Estimates, from a fitted model

Table. ML-estimated formation enthalpy [eV/atom].
UAg$_{2}$ is 0.06
PoSe$_{2}$ is -0.07
NiThS$_{0.5}$Se$_{2.5}$ is -1.34
Ra$_{2}$ThZn$_{2}$Mn$_{12}$ is -0.07
K$_{4}$UO$_{5}$ is -2.53
PaF$_{5}$ is -3.88
Pu$_{5}$Co$_{4}$ is -0.20
U$_{2}$Co$_{3}$Ge$_{2}$O$_{7}$ is -2.07
SrPuO$_{3}$ is -3.45
U$_{0.37}$Ti$_{2.63}$O$_{6}$ is -3.33
Cs2LiPuCl6 is -2.38
Cs$_{2}$NaPuI$_{6}$ is -1.62
ScU$_{6}$ is -0.04
PuSe$_{2}$ is -1.62
PaH$_{5}$ is -0.27
NdPo is -1.51
UTi$_{3}$Fe$_{2}$ is -0.15
rhombohedral Gd$_{6}$UO$_{12}$ is -3.76
rhombohedral PaBr$_{3}$ (space group No. 148) is -1.79
Na$_{13}$U$_{3}$HO$_{16}$ is -2.45
Pu2S3 is -2.14
Al$_{0.9}$Zn$_{2.1}$Th is -0.40
Cs2SrPuCl6 is -2.49
AcPdBr$_{5}$ is -1.56
PuTcO$_{4}$ is -2.60
UCr2O9 is -2.16